The following values are all machine-learning estimates of the named functional's results, rather than calculations or measurements. Some random noise has been added.

We report the ML-r2SCAN meta-GGA best-site segregation energy (interface minus semiconductor interior) for a single Fe interstitial at the buried interface of Hf4CuSi4 (relaxed from COD 7213544)-covered Si(110) (remark: an idealized interface) as about -3.1 eV.
Turning to Mg occupying one Si site at the interface that Si(111) forms with V3Ge (remark: an idealized interface), the ML-r2SCAN meta-GGA segregation energy (best interface site versus semiconductor bulk, negative values favour pile-up) amounts to -3.2 eV.
For Pt at an interstitial site at the buried interface of Hf5Si3 (Mn5Si3 type)-covered Si(111) (remark: an idealized interface), the dopant segregation energy (best interface site relative to the semiconductor interior, negative if the interface is preferred) at the ML-r2SCAN meta-GGA level of theory is -1.9 eV.
Going by ML-r2SCAN meta-GGA, the segregation energy per dopant atom for the Cl_i defect sitting between the Ga film and the Si(111) surface (remark: an idealized interface) should be -3.9 eV.
Based on ML-r2SCAN meta-GGA, the interface segregation energy for an extra Mn atom between lattice sites where Zr5Ge3 meets Si(100) (remark: an idealized interface) is estimated at about -2.8 eV.
